Formula; Method; Specific interfacial energy [J m-2]
CaSn3 on 4H-SiC(000-1); ML-r2SCAN; 1.40
YRh5 on InAs(001); ML-r2SCAN; -0.57
Fe/3C-SiC (001) interface; ML-r2SCAN; 3.92
ErBi/Si (001) interface; ML-r2SCAN; 0.85